Surrogate-model predictions

* P4/mmm NbRu(111) on P4/mmm Ba2Nb5O9(001): surrogate r2SCAN+rVV10 work of separation W_sep 2.72 J m⁻²
* tetragonal Mn3Ga (001)/rutile RuO2 (100): surrogate r2SCAN+rVV10 work of separation W_sep 4.18 J m⁻²
* tetragonal Cu2CdSnS4 (001)/cubic SrTiO3 (100): surrogate r2SCAN+rVV10 work of separation W_sep 0.83 J m⁻²
* Cmcm ZrTe5(010) on R-3m SmSI(0001): surrogate r2SCAN+rVV10 (remark: this method failed a lab check: work of separation) work of separation W_sep 0.15 J m⁻²
* Pm-3m HfRu(111) on R-3m Ba2NF(10-14): surrogate r2SCAN+rVV10 (remark: this method failed a lab check: work of separation) work of separation W_sep 1.94 J m⁻²
* Pm-3m RuAl(111) on Fm-3m Rb2PtCl6(111): surrogate r2SCAN+rVV10 (remark: this method failed a lab check: work of separation) work of separation W_sep 1.26 J m⁻²
* Pnma PtSi(101) on I41md TaP(103): surrogate r2SCAN+rVV10 work of separation W_sep 2.06 J m⁻²
* tetragonal TaTe4 (100)/monoclinic Ni5Ge3 (100): surrogate r2SCAN+rVV10 work of separation W_sep 1.72 J m⁻²
* fcc Au (111)/tetragonal TaO2 (110): surrogate r2SCAN+rVV10 work of separation W_sep 1.35 J m⁻²
* Im-3m Ir3Ge7(110) on P63/mmc Co(0001): surrogate r2SCAN+rVV10 work of separation W_sep 3.25 J m⁻²
* C15 LuIr2 (111)/orthorhombic YAlO3 (110): surrogate r2SCAN+rVV10 (remark: this method failed a lab check: work of separation) work of separation W_sep 2.27 J m⁻²
* Fe(110) on PtSi(111) (MnP structure): surrogate r2SCAN+rVV10 (remark: this method has passed no lab check, and failed one on pairs that react) work of separation W_sep 3.5 J m⁻²
* cubic Ca3BiN (110)/tetragonal ThOTe (001): surrogate r2SCAN+rVV10 work of separation W_sep 0.6 J m⁻²
* tetragonal FeNi (001)/cubic HfO2 (110): surrogate r2SCAN+rVV10 (remark: this method failed a lab check: work of separation) work of separation W_sep 2.1 J m⁻²
* rutile IrO2 (101)/fcc Cu (100): surrogate r2SCAN+rVV10 work of separation W_sep 2.37 J m⁻²
* P4/mmm CuAu(101) on Pmmn Ag3Sn(021): surrogate r2SCAN+rVV10 work of separation W_sep 1.95 J m⁻²